# Output of a DFT surrogate for known or invented materials

| crystal | symmetry | functional | energy distance from the lowest conduction band to the next [eV] |
|---|---|---|---|
| Ca₃O₅C | I4/mcm | ML-r2SCAN | 0.10 |
| CoGe₂Au₃S₆ | P2₁ | ML-r2SCAN+rVV10 | 0.17 |
| Ag4IBr2Cl | I-42m | ML-r2SCAN+rVV10 | 2.80 |
| MgFeNb₂As₂ | C2 | ML-r2SCAN | 0.17 |
| BaSe | P6₃/mmc | ML-r2SCAN | 1.18 |
| Cd2Te3I2Br2 | P-3m1 | ML-r2SCAN+rVV10 | 0.44 |
| SnBeK₂O₄ | I-4 | ML-r2SCAN+rVV10 | 3.60 |
| Y8MgCd3Se16 | P-4m2 | ML-r2SCAN+rVV10 | 0.23 |
| Mo₂LiSbO₈ | C2/c | ML-r2SCAN | 0.04 |
| C12H21ClO3Sn2 | P-1 | ML-r2SCAN+rVV10 | 0.09 |
| Pd₂Be₃Se₃Br₁₆ | R-3m | ML-r2SCAN+rVV10 | 0.02 |
| Bi₃Mg₄K | P4/mmm | ML-r2SCAN+rVV10 | 0.39 |
| NbNaO₃ | Pnma | ML-r2SCAN | 0.00 |
| ZnSrAs₁₄ | Pnma | ML-r2SCAN | 0.00 |
| C₁₄Rb₁₄O₂Se | P-1 | ML-r2SCAN+rVV10 | 0.07 |
| TaAcRa₂O₆ | R-3 | ML-r2SCAN | 0.19 |
| HgGeF₆ | P312 | ML-r2SCAN | 4.66 |
| MgCeI₆ | P-31m | ML-r2SCAN+rVV10 | 0.03 |
| Zn3Rh2SnO8 | C2/m | ML-r2SCAN | 0.82 |
| B16H12F3GdO2 | P-1 | ML-r2SCAN+rVV10 | 0.03 |
| Sr₂LiSbO | Cmc2₁ | ML-r2SCAN+rVV10 | 0.49 |
| Ba₃PON₃ | Pmmm | ML-r2SCAN | 0.22 |
| Sn₇InAl₁₈Mg₇Sb₃₃ | I-4 | ML-r2SCAN | 0.04 |
| LaY2DySe6 | R3 | ML-r2SCAN+rVV10 | 0.04 |
| AgSbCl₂O₈ | R-3 | ML-r2SCAN | 0.89 |
| C2H5ClCuO4 | P21/c | ML-r2SCAN+rVV10 | 0.00 |
| Bi₃GdO₆ | R-3m | ML-r2SCAN | 0.81 |
| InSe₄Br | C2/c | ML-r2SCAN+rVV10 | 0.35 |
| AgRb₅O₂Te | P4/mmm | ML-r2SCAN+rVV10 | 1.71 |
| SeF4 | P212121 | ML-r2SCAN+rVV10 | 0.00 |
| Mg₃B₂N₄ | Immm | ML-r2SCAN | 2.24 |
| NaCs₃As₂O₅ | Cm | ML-r2SCAN | 0.23 |